HfZr2N in C2/m, (13-1) surface
functional: an ML model of the study of adsorption in HSE06+D4 (starting from r²SCAN's structures)
E_ads(N) from HSE06+D4: -3.8 eV

amorphous As23S60Te17
functional: ML-r²SCAN+D3
remark: a learned potential made the glass
E_form: 0.0 eV atom⁻¹

Er7TlCl12 in R-3
functional: ML-r2SCAN
E_f: -2.1 eV atom⁻¹

Mo2O6Sc in P21/c, monoclinic
functional: ML-r2SCAN
E_f: -2.6 eV atom⁻¹

amorphous silicon strontium oxynitride (Sr/(Si+Sr) = 0.35, N/(N+O) = 0.39)
functional: an ML model of a learned potential
ρ: 3.4 g cm⁻³

dysprosium(III) oxide (Dy2O3) in Ia-3, cubic, interstitial H (H_i), Δμ at the growth limit of lowest defect ΔHf
functional: ML-r²SCAN with HSE06 band edges
remark: further charges may be stable
formation energy with the Fermi level at midgap: 0.9 eV

Al3BaGa2 in Immm, orthorhombic
functional: ML-r2SCAN
plasma frequency ωp: 4.1 eV

Ag3FS in P21/c, monoclinic
functional: ML-r2SCAN
E_f: -0.5 eV atom⁻¹

CsRbScCrTe4 in P-1, (20-1) surface
functional: ML-r2SCAN
ionization potential: 3.3 eV

amorphous HfO2 covered by LaSi, interfacial oxygen 7 nm⁻²
functional: ML-r2SCAN
remark: a learned potential made the glass
work of adhesion Wad for rigid separation: 3.1 J/m^2

IrSbTe in P213, cubic
functional: ML-r2SCAN
ε(0): 24

Br2PdS in P-1, triclinic, temperature: 300
functional: ML-r²SCAN+rVV10
isotope-pure κph at T = 300 K, averaged over directions (BTE, r2SCAN): 2.3 W m⁻¹ K⁻¹

film of cubic ZrIr3 (111) on orthorhombic Ca2Ge (001)
functional: ML-r²SCAN+rVV10 with HSE06 band edges
remark: this method failed a lab check
n-type barrier height: 0.6 eV

amorphous Ge18Si5Sb6S44Se27
functional: an ML model of a learned potential
ρ: 3.1 g cm⁻³

AsMg2Ni9P5SbSr2 in P4/nmm, tetragonal
functional: ML-HSE06
predicted bandgap energy: 0.0 eV

film of hexagonal TaS2 (0001) on cubic Li2S (111)
functional: ML-r²SCAN+rVV10 with HSE06 band edges
remark: this method failed a lab check
n-type barrier height: 4.0 eV